# Surrogate-model predictions for real and hypothetical materials

Li2USeS2 (C2/m) by ML-r²SCAN => ωp 0.4 eV
Mg2SiO4 (Pnma), Mg vacancy, in the growth that favours it most by ML-r2SCAN with HSE06 band edges (remark: further charges may be stable) => energy of defect formation with the Fermi level at the gap centre 1.3 eV
amorphous germanium silicon gallium oxide (Ge0.7Si0.18Ga0.12O1.94) by ML-r2SCAN+rVV10 (remark: a learned potential made the glass) => mass per unit volume 3.5 g cm⁻³
Si0.03125Ge0.96875/Si0.125Ge0.875 heterojunction grown on Si0.5Ge0.5(001) by ML-HSE06+SOC (remark: this method failed a lab check) => ΔEc (Si0.125Ge0.875 relative to Si0.03125Ge0.96875) 0.0 eV
In0.0625Al0.0625Ga0.875N/Al0.9375Ga0.0625N heterojunction grown on GaN(0001) by ML-HSE06+SOC (remark: this method failed a lab check) => ΔEc (Al0.9375Ga0.0625N relative to In0.0625Al0.0625Ga0.875N) 1.3 eV
Sr4BeAl7O3(BO3)8F (R3), neutral O vacancy, O-rich by ML-r²SCAN => defect formation energy 6.2 eV
SnGeO4 (I41md), Ho on Sn's site, in the growth that favours it most by ML-r2SCAN with HSE06 band edges (remark: further charges may be stable) => energy of defect formation with the Fermi level at the gap centre 2.6 eV
a-Zr-Sr-O (cation ratio Zr:Sr = 76:24) by ML-r²SCAN (remark: a learned potential made the glass) => static dielectric constant ε0 20